Approximate values: calculated results with some random noise added.

The entry for the In0.5Al0.5P/In0.5Ga0.5P(001) heterojunction records the approximate DFT-r2SCAN electron barrier from In0.5Ga0.5P into In0.5Al0.5P as about 0.35 eV.
Turning to the heterojunction formed by GaAs on (001)-oriented Ge, the approximate DFT-HSE06 electron barrier from Ge into GaAs amounts to about -0.3 eV.
As for the interface of Si0.75Ge0.25 on Si(001) (remark: the alloy is an ordered stand-in), the electron barrier from Si into Si0.75Ge0.25 with approximate DFT-r2SCAN comes out at 0.0 eV.
Method: approximate DFT-HSE06; property: electron barrier from GaAs into Al0.25Ga0.75As; structure: the Al0.25Ga0.75As/GaAs(001) heterojunction; value: 0.12 eV.
At the approximate DFT-r2SCAN level, the electron barrier from Ge into GaAs for the heterojunction formed by GaAs on (001)-oriented Ge is about -0.3 eV.
For the heterojunction formed by Si0.5Ge0.5 on (110)-oriented Si (remark: the alloy is an ordered stand-in), we find the approximate DFT-r2SCAN electron barrier from Si into Si0.5Ge0.5 to be about 0.05 eV.
System: the interface of Si on Si0.75Ge0.25(001) (remark: the alloy is an ordered stand-in); functional: approximate DFT-r2SCAN; electron barrier from Si0.75Ge0.25 into Si: about -0.3 eV.
In this work, the electron barrier from Si into Ge for the Ge-on-Si(110) heterointerface at the approximate DFT-HSE06 level is about -0.1 eV.
The electron barrier from Si into Si0.5Ge0.5 for the heterojunction formed by Si0.5Ge0.5 on (111)-oriented Si (remark: the alloy is an ordered stand-in), according to approximate DFT-r2SCAN, is about 0.05 eV.
Estimated electron barrier from GaSb into InAs for the InAs/GaSb(001) heterojunction (approximate DFT-r2SCAN): about -0.76 eV.
Modelling the interface of AlN on GaN(0001) with approximate DFT-r2SCAN, one finds that the electron barrier from GaN into AlN is 1.55 eV.
Density functional theory with approximate DFT-HSE06 puts the electron barrier from GaAs into In0.5Ga0.5P for the interface of In0.5Ga0.5P on GaAs(001) at 0.00 eV.
The electron barrier from Si into Ge for the Ge-on-Si(110) heterointerface, according to approximate DFT-HSE06, is 0.1 eV.
We consider the Ge-on-Si(110) heterointerface, for which the approximate DFT-r2SCAN electron barrier from Si into Ge is about -0.2 eV.
